Output of a DFT surrogate for possibly hypothetical materials (not simulated directly).

an orthorhombic TiB(001)/cubic LaMg3(110) junction was studied in ML-r2SCAN+rVV10 (remark: this method failed a lab check), where its W_sep equals 2.71 J/m2. zirconium cobalt arsenide (Zr3CoAs) in C2/m, #12 was studied in ML-DFT-r2SCAN, where its unscreened plasma frequency equals 2.20 eV. cubic YAg(111)/orthorhombic Ag2GeS3(100) was studied in ML-r2SCAN+rVV10 with HSE06 band edges (remark: this method failed a lab check), where its electron injection barrier equals 0.41 eV. La dissolved in Pt at 600 K was studied in ML-DFT-r2SCAN, where its free energy of solute segregation to grain boundaries equals -1.40 eV. CuCo on amorphous SiO2 was studied in ML-DFT-r2SCAN (remark: a learned potential made the glass; this method failed a lab check), where its WF_eff equals 4.08 eV. Within ML-DFT-r2SCAN, the (110) face of Au6RuY2La3Ca2 in Pmm2, #25 is found to have a surface energy per unit area of 0.87 J/m2. Cu vacancy in Cu2PbSiTe3Se in Cm was studied in ML-r2SCAN+rVV10 with HSE06 band edges (remark: further charges may be stable), where its transition level ε(0/-) measured from the VBM equals 0.01 eV. Within ML-DFT-HSE06, HoP3O9 in P21/c, #14 is found to have an optical permittivity ε_opt of 2.50.